Rough figures, taken from calculations and perturbed at random

With approximate HSE06, we obtain for one S atom in place of a host O atom in the first coordination shell of one Hf atom in place of a host Si atom in α-quartz SiO2 (remark: some electrons of Hf_Si–S_O(-2) may be the host's own; the host may rearrange around Hf_Si–S_O(-2)) a stabilization energy of the pair in Hf_Si(-1) + S_O(0) + e⁻ → Hf_Si–S_O(-2) of 2.02 eV.
With approximate HSE06, we obtain for Na replacing a Sn atom paired with Y in place of one Sn atom in litharge-type SnO a binding energy (positive if they attract) (between neutral defects) of 0.83 eV.
Calculations on N on O's site next to Zr on Al's site in α-Al2O3 [R-3c] with approximate HSE06 yield a fixed-charge binding energy for N_O(-1) + Zr_Al(+1) → N_O–Zr_Al(0) of 1.19 eV.
With approximate r2SCAN, we obtain for vacancy-mediated magnesium diffusion in Al [Fm-3m] (fcc, on Al's site, paired with a vacancy of Al) a migration barrier (in all three dimensions) of 0.28 eV.
With approximate HSE06, we obtain for Fe at a Ga site paired with substitutional Ge on the Ga sublattice in β-Ga2O3 a binding energy associated with Fe_Ga(-1) + Ge_Ga(+1) → Fe_Ga–Ge_Ga(0) of 0.75 eV.
Calculations on Se at a site normally held by Si and one Sb atom in place of a host Si atom on neighbouring sites in c-Si with approximate HSE06 yield a Fermi-level-dependent binding energy at mid-gap of 0.49 eV.
Calculations on O interstitial with charge 0 in GaSb (zinc-blende) with approximate r2SCAN yield an energy barrier for diffusion (excluding formation) (in all three dimensions) of 1.4 eV.
Calculations on the first-neighbour pair formed by the Se_P substitutional defect and a vacant In site in zinc-blende InP with approximate HSE06 (remark: Se_P–v_In can rearrange into a lower defect; v_In(0) can rearrange into a lower defect; the host may rearrange around v_In(0); v_In can rearrange into a lower defect) yield a neutral binding energy of 2.35 eV.
Calculations on a nearest-neighbor pair of a missing O atom and Mg substituting for Hf in polar orthorhombic HfO2 with approximate HSE06 yield a binding energy (positive if they attract) (Mg_Hf(-2) + v_O(+2) → Mg_Hf–v_O(0)) of 1.31 eV.
With approximate r2SCAN, we obtain for Ir-site Ti with an adjacent Ir vacancy in fcc Ir a migration enthalpy (in all three dimensions) of 2.85 eV.
Calculations on mobile interstitial Cl with charge +1 in rutile GeO2 with approximate r2SCAN yield a migration barrier (along [0 0 1]) of 0.51 eV.
Calculations on nitrogen at a carbon site in C [Fd-3m] with approximate HSE06 yield a distance of the 0/-1 level below the conduction band of 0.88 eV.
With approximate HSE06, we obtain for the interstitial Mo atom in the +2 charge state in wurtzite AlN (unpaired electrons: 2) a migration barrier (within the (0 0 1) plane) of 2.14 eV.
With approximate HSE06, we obtain for a nearest-neighbor pair of a missing Si atom and a Ge vacancy in SiGe, ordered as zinc blende (the real alloy is random) (remark: v_Ge–v_Si can rearrange into a lower defect) an energy of the -2/-3 transition below the conduction band bottom of 0.66 eV.
Calculations on mobile interstitial P [-1] in BN (hexagonal) with approximate r2SCAN yield a long-range migration barrier (within the (0 0 1) plane) of 0.83 eV.
Calculations on F on O's site next to interstitial F in monoclinic ZrO2 with approximate HSE06 (remark: F_O–F_i can rearrange into a lower defect) yield a (0/-1) level measured from the valence band maximum of 5.78 eV.
With approximate HSE06, we obtain for the H interstitial as a nearest neighbour of a single S atom replacing C in 4H-SiC a E_B (neutral) of 2.69 eV.
With approximate r2SCAN, we obtain for migration of interstitial Sn in GaAs [F-43m] (zinc-blende, charge +2) a rate-limiting migration barrier (in all three dimensions) of 1.21 eV.
Calculations on Al on Ti moving with a neighbouring V_Ti in Ti [P63/mmc] (hcp) with approximate r2SCAN yield a kinetic barrier to long-range diffusion (within the (0 0 1) plane) of 0.86 eV.
Calculations on Cu(i) [+2] in Sc2O3 [Ia-3] (bixbyite, unpaired electrons: 1) with approximate HSE06 yield a migration energy (in all three dimensions) of 0.34 eV.
Calculations on a Mg_Hf substitution paired with tungsten substituting for hafnium in Hf0.5Zr0.5O2 in hafnia's polar orthorhombic form, with Hf and Zr in alternate (001) planes with approximate HSE06 (remark: the host may rearrange around Mg_Hf–W_Hf(+3); the host may rearrange around Mg_Hf–W_Hf(+2)) yield a transition level for +3/+2 relative to the VBM of 0.95 eV.
Calculations on the Ga_Y-V_Y pair carrying total charge -3 in Y2O3 [Ia-3] (bixbyite) with approximate r2SCAN yield a migration barrier (in all three dimensions) of 2.45 eV.
With approximate HSE06, we obtain for As migration by the interstitial mechanism in Si3N4 [P63/m] (β-phase, charge -1) a long-range migration barrier (along [0 0 1]) of 0.2 eV.
With approximate HSE06, we obtain for a Ga atom occupying a Ge site paired with substitutional S on the Ge sublattice in diamond-cubic Ge a ε(+1/0) referenced to the valence band edge of 0.96 eV.
With approximate HSE06, we obtain for N replacing an O atom next to interstitial F in crystalline InGaZnO4, with Ga and Zn ordered in rows (remark: N_O–F_i can rearrange into a lower defect; F_i can rearrange into a lower defect) a complex binding energy for total charge -1 of -0.23 eV.
Calculations on substitutional N on the O site adjacent to a single Na atom replacing Mg in MgO [Fm-3m] with approximate HSE06 (remark: N_O–Na_Mg(+4) may not be converged) yield a depth of the +4/+3 level below the CBM of 6.5 eV.
Calculations on a nearest-neighbor pair of W at a Mo site and a C atom occupying a S site in bulk 2H-MoS2 with approximate HSE06 yield a binding energy of the neutral pair of 0.07 eV.
Calculations on Cd substituting for Ga next to S replacing a N atom in wurtzite GaN with approximate HSE06 yield a location of ε(+1/0) above the valence band edge of 0.2 eV.
With approximate r2SCAN, we obtain for the interstitial Ar atom, q = 0 in zinc-blende CdTe a migration barrier (in all three dimensions) of 1.38 eV.
With approximate HSE06, we obtain for Ge on La's site next to a vacancy of O in hexagonal La2O3 [P-3m1] a transition level for +1/-1 relative to the VBM of 3.97 eV.
With approximate HSE06, we obtain for a nearest-neighbor pair of interstitial hydrogen and silicon in place of one aluminum atom in zinc-blende AlAs a +2/0 transition level relative to the CBM (downward) of 1.35 eV.
With approximate HSE06, we obtain for the O_S-H_i pair in tungstenite (WS2) [P63/mmc] an association energy for O_S(0) + H_i(0) → O_S–H_i(0) of 0.56 eV.